Compound; Space group; Theory; Electronic permittivity
NaCuSnTeSe; Pnma; ML-r2SCAN and HSE06; 11.1
Bi6Te3S2O4; Amm2; ML-B3LYP; 13.0
La3Bi2O10; P1; ML-HSE06, on the structure from r2SCAN+U; 4.72
Zn2HfCl8; C2/m; ML-hybrid DFT (HSE06); 2.98